# Values estimated by a neural network

At the ML-DFT (r2SCAN) level, BiGa$_{2}$Sc in P4/mmm, #123 shows a resistivity × MFP, worst axis of 12.7 ×10⁻¹⁶ Ω m².

At the ML-hybrid DFT (HSE06) level, NbTaLu$_{6}$O$_{14}$ in Cm, #8 shows a predicted energy gap including spin-orbit interaction of 4.49 eV.

At the ML-r²SCAN+rVV10 level, Cmcm HfGe2(010) on I4/mmm Bi2O2Se(101) shows a shortest film–substrate distance of 2.02 Å.

At the ML-r²SCAN + SOC level, Lu$_{5}$As$_{2}$O$_{10}$Cl in C2/m, #12 shows a band gap E$_{g}$ including spin-orbit coupling (r2SCAN) of 3.62 eV.

According to ML-r²SCAN+U shifted to the HSE06 gap, Na4Ca2Mn2NbO10 in P21/m has a refractive index n$_{c}$ at 589 nm of 2.05.

At the ML-r²SCAN+rVV10 level, amorphous Ga40Hf38Se14Mg8 oxide (remark: a learned potential made the glass) shows a bond length averaged over all bonds of 1.997 Å.

At the ML-DFT (r2SCAN) level, IrBa2 in I4/mcm shows an RMS Fermi velocity of 4.06 ×10⁵ m/s.

At the ML-r²SCAN shifted to the HSE06 gap level, Y$_{2}$VO$_{8}$Sb in I$\bar{4}$m2, #119 shows a direct optical absorption onset E$_{onset}$ at 1 μm⁻¹ of 4.94 eV.